Surrogate-model predictions for materials that may not exist (not calculations)

C14H16N2S4 in C2/c was studied in ML-r²SCAN+rVV10 shifted to the HSE06 gap, where its direct absorption coefficient at 589 nm equals 0.0 per μm.